Estimated by a model fitted to DFT

Formula & Method & Remark & Work of separation [J/m²] \\
\hline
BaSnO$_3$(110) with a ZnAl$_2$S$_4$(110) overlayer & ML-estimated r2SCAN+rVV10 & - & 1.41 \\
B$_6$P(10-11) with a WC(10-10) overlayer & ML-estimated r2SCAN+rVV10 & this method failed a lab check: work of separation & 3.81 \\
NaYS$_2$(0001) with an Al$_5$C$_3$N(0001) overlayer & ML-estimated r2SCAN+rVV10 & - & 0.35 \\
Ti(0001) on WSi-ended W5Si3(110) (W5Si3 structure) & ML-estimated r2SCAN+rVV10 & this method has passed no lab check, and failed one on pairs that react & 5.01 \\
Si(100) with a SiSe$_2$(010) overlayer & ML-estimated r2SCAN+rVV10 & - & 0.4 \\
PaAs(100) with a PrH$_2$(110) overlayer & ML-estimated r2SCAN+rVV10 & - & 1.45 \\
Ni(111) deposited on BeAl$_2$O$_4$(101) & ML-estimated r2SCAN+rVV10 & this method failed a lab check: a work of adhesion's change between two substrates & 1.43 \\
P42/nmc ZrO2(001) on C2/m ZnV2O6(10-1) & ML-estimated r2SCAN+rVV10 & - & 0.91 \\